Machine-learning estimates for possibly hypothetical materials (not calculations)

AgGeSiP3 in Cm, monoclinic, point defect H_i
functional: an ML model of the study of a defect (r²SCAN, against HSE06's band edges)
remark: further charges may be stable
ΔE_f of the defect at midgap under optimal growth conditions for its formation: 1.5 eV

ZrW2 in Fd-3m, cubic, single W ↔ Zr site swap, charge: 0
functional: ML-DFT-r2SCAN
formation energy of a close antisite pair: 3.2 eV

AgAuSb4 in P2/m, (100) surface
functional: ML-DFT-r2SCAN
work function Φ: 4.5 eV

BaSnO3–PbTixGe1−xO3 (x = 0.75) heterointerface, pseudomorphic on NdGaO3(001)
functional: an ML model of a dielectric-dependent hybrid+SOC
remark: this method failed a lab check
ΔE_c (PbTi0.75Ge0.25O3 relative to BaSnO3): 0.4 eV

Sc3Zr2Sb3 in P63/mmc, (10-11) surface
functional: ML-RPBE
ΔE_C (RPBE): 1.4 eV

Nb2GaN in P6_3/mmc, hexagonal, point defect Vac_N (q = 0), N-rich
functional: ML-DFT-r2SCAN
defect formation enthalpy ΔH_f: 2.9 eV

TlBa2Ta3O10 in P4/mmm
functional: ML-DFT-HSE06
predicted VBM–CBM gap: 3.0 eV

Ga2S5 in C2/m
functional: ML-r²SCAN+rVV10
bulk modulus K: 25 GPa

aluminum sulfide in P6_1, hexagonal, point defect N_S
functional: an ML model of the study of a defect (r²SCAN+rVV10, against HSE06's band edges)
remark: further charges may be stable
ΔE_f of the defect at midgap under optimal growth conditions for its formation: 1.0 eV

Ba6AgP2N in R3, rhombohedral
functional: ML-DFT-r2SCAN
E_f: -0.8 eV atom⁻¹

a-HfSiO4 with an Os metal gate
functional: ML-DFT-r2SCAN
remark: a learned potential made the glass
work of adhesion W_ad for rigid separation: 1.1 J/m^2

NiSb (10-11) on top of Ag2MoO4 (110)
functional: ML-r²SCAN+rVV10 with HSE06 band edges
remark: this method failed a lab check
n-type Schottky barrier: 1.7 eV

Ti5Zn2Ga in I4/mmm, tetragonal
functional: ML-DFT-r2SCAN
modulus of rigidity: 63 GPa

V2Mn3Ni in P-3m1, (11-20) surface
functional: ML-RPBE
OH adsorption energy (RPBE): -1.4 eV

amorphous Al62Si26La12 oxynitride with 21% N
functional: ML-r²SCAN+rVV10
remark: a learned potential made the glass
density: 3.5 g/cm^3

CaPdSb(1 1 2) in I4_1md, tetragonal
functional: an ML model of the study of adsorption in HSE06 (starting from r²SCAN+rVV10's structures)
sulfur adsorption energy calculated with the HSE06 hybrid functional: -1.2 eV

Ru2Zn3 in P-3m1, trigonal
functional: ML-DFT-r2SCAN
ρ(300 K): 29 μΩ cm

Mg (0001)/LiGaO2 (010)
functional: ML-r²SCAN+rVV10
remark: this method failed a lab check
ideal work of separation (W_sep): 1.4 J/m^2

Sr2BiF2 in I4/mmm, tetragonal
functional: ML-DFT-r2SCAN
E_f: -2.9 eV atom⁻¹

ZnHfO3 in R-3, rhombohedral, point defect N_O
functional: ML-DFT-HSE06
remark: further charges may be stable
(0/-) level relative to the valence band maximum: 2.0 eV

bilayer TaTe3
functional: ML-r²SCAN+rVV10
remark: this method failed a lab check
interfacial work of separation: 0.40 J/m^2

FeMoIrO6 in P4_2nm, tetragonal
functional: ML-r²SCAN+U
m_h: 3 mₑ

CaAuSn in F-43m, cubic
functional: ML-DFT-r2SCAN
α_V/3 at 300 K: 16 ×10⁻⁶ K⁻¹

La2Tm3CoN4 in I4/mmm
functional: ML-DFT-r2SCAN
bulk modulus K: 127 GPa